Estimates, from a fitted model

# ML-estimated a-axis length [angstroms]
FeMoN2 (space group #194) | 2.794
Tl2KCrF6 (space group #166) | 8.06
Lu1.65Ni19.95Co1.05B6 (space group #225) | 11.16
Ba3Tb2O5F2 (space group #139) | 4.224
Tm2LiSi2 (space group #127) | 7.61
Hf4Rh2N (space group #227) | 12.48
Te3SBr7 (space group P3m1) | 9.51
LuZnPb (space group P63/mmc) | 4.476